Estimates, from a fitted model

# ML-estimated shear modulus [GPa]; ML-estimated bulk modulus [GPa]
Zr0.97Y0.03O1.971 90 181
Y2Zr2O7 90 167
CrPt5P 80 234
Mn6Sn5 45 67
Sn2GeMo5 90 200
EuFe2As0.59P1.41 50 55
CuBi4Te6 17 34.2
DyTl3 17 54